Surrogate-model predictions for known or invented materials (not simulated directly)

Calculations on tetragonal AuNi2Mn (space group P4/mmm, no. 123) with ML-r²SCAN yield a transport spin polarization of 59 %.
With ML-r²SCAN, we obtain for Ba5La6Pb5O18F2 (space group Cm) a maximum longitudinal piezoelectric voltage coefficient of 26 mV m/N.
Calculations on cubic Zn5Ti (space group F-43m, no. 216) with ML-r²SCAN+rVV10 yield a Fermi-level density of states of 0.400 per eV per atom.
With ML-r²SCAN, we obtain for Na4Hf5 (space group P63/mmc) (remark: probably metallic, and in good metals electrons carry most of the heat) a κph,min of 0.390 W m-1 K-1.